Estimates for ideal, clean interfaces

- SiTe2 (0001) (P-3m1) deposited on Sc2Si2O7 (110) (C2/m): surrogate r²SCAN+rVV10 (remark: this method failed a lab check: work of separation) work of separation 0.29 J m⁻²